# ML estimates for possibly hypothetical materials (not first-principles results)

Compound, Symmetry, Theory, Estimated band gap Eg [eV]
C4H12N6NiS2, P2_1/c, ML-r2SCAN+rVV10, 1.99
CuInLaTe3, Cmcm, ML-r2SCAN+rVV10, 0.00
Cs3K3NpPaSe8, P-1, ML-r2SCAN+rVV10, 0.64
Al3Ca2H3O11W, P1, ML-r2SCAN+rVV10, 3.86